Properties predicted by machine learning:

[ML-r2SCAN+rVV10] ThP2S6 (space group I4/mmm), at 300 K: median group speed of heat-conducting phonon modes = 1.95 km s⁻¹
[ML-r2SCAN+rVV10] Cs2Ge2O3 (space group Ima2), at 300 K: median group speed of heat-conducting phonon modes = 1.55 km s⁻¹
[ML-r2SCAN+rVV10] ZnBe2Se3 (space group Pna2_1), at 300 K: median group speed of heat-conducting phonon modes = 2.66 km s⁻¹
[ML-r2SCAN] Lu3Cu2AgSe6 (space group Pnma), at 300 K: median group speed of heat-conducting phonon modes = 1.69 km s⁻¹